Estimated by a model fitted to DFT

| formula | theory | remark | work of separation [J/m²] |
|---|---|---|---|
| Y2BiO2(103) (I4/mmm) grown on SrAl4O7(100) (C2/c) | surrogate r2SCAN+rVV10 | this method failed a lab check: work of separation | 0.99 |
| F-43m InSb(110) on Fm-3m SrTe(100) | surrogate r2SCAN+rVV10 | - | 0.25 |
| ZrH2(112) (I4/mmm) grown on CdS(11-20) (P6_3mc) | surrogate r2SCAN+rVV10 | this method failed a lab check: work of separation | 1.42 |
| TiAl(101) (P4/mmm) grown on ZnPdF6(0001) (R-3) | surrogate r2SCAN+rVV10 | this method failed a lab check: work of separation | 6.01 |
| TaC(100) (Fm-3m) grown on Ni(100) (Fm-3m) | surrogate r2SCAN+rVV10 | - | 3.13 |
| Nb(110) (Im-3m) grown on V3B2(100) (P4/mbm) | surrogate r2SCAN+rVV10 | - | 5.41 |
| MnIr(112) (P4/mmm) grown on Cu(111) (Fm-3m) | surrogate r2SCAN+rVV10 | - | 3.38 |
| Th(111) (Fm-3m) grown on Li(111) (Im-3m) | surrogate r2SCAN+rVV10 | - | 1.22 |
| Zr2Se(100) (Pnnm) grown on TbHg(110) (Pm-3m) | surrogate r2SCAN+rVV10 | - | 1.84 |
| TbMg(110) (Pm-3m) grown on FeNi3(100) (Pm-3m) | surrogate r2SCAN+rVV10 | - | 3.33 |
| Fm-3m Rh(111) on Fm-3m NiSi2(111) | surrogate r2SCAN+rVV10 | - | 4.48 |
| Fm-3m CaO(100) on F-43m ScAuSn(100) | surrogate r2SCAN+rVV10 | - | 0.67 |